film of Al(100) (Fm-3m) on V2GaC(0001) (P63/mmc) / ML-r²SCAN+rVV10 (remark: this method failed a lab check) / ideal work of separation: 4.32 J m⁻²
film of CuAu(101) (P4/mmm) on AlInP2(100) (P-4m2) [zincblende (110)] / ML-r²SCAN+rVV10 (remark: this method failed a lab check) / ideal work of separation: 1.64 J m⁻²